Ba3Zr2O7 (I4/mmm)
functional: ML-r²SCAN0, of the electrons alone, at long wavelengths
birefringence: 0.02

thallium nickel plutonium oxide Tl2NiPu3O12 (#2)
functional: ML-r²SCAN+U and HSE06
birefringence: 0.20

NiSrTiSnO6 (F-43m)
functional: ML-PBE0, of the electrons alone, at long wavelengths
birefringence: 0.00

yttrium holmium sulfide YHo3S6 (#47)
functional: ML-HSE
birefringence: 0.04

Mg2Zn2Se3S (#1)
functional: ML-HSEsol, of the electrons alone, at long wavelengths
birefringence: 0.02

C8H10O3 (#2)
functional: ML-r²SCAN and r²SCAN+rVV10
birefringence: 0.23

sodium bismuth telluride NaBiTe2 (#141)
functional: ML-r²SCAN, of the electrons alone, at long wavelengths
birefringence: 1.48

In5Sn5Si5AsP4 (#31)
functional: ML-r²SCAN, of the electrons alone, at long wavelengths
birefringence: 0.11

Fe14Si7HgSe8 (#4)
functional: ML-r²SCAN
birefringence: 0.60

Ba3GaPdC6N8 (P63/m)
functional: ML-HSE
birefringence: 0.19

rubidium oxide Rb2O (#225)
functional: ML-r²SCAN and r²SCAN+rVV10
birefringence: 0.00

SrMgP2O7 (#2)
functional: ML-HSE
birefringence: 0.02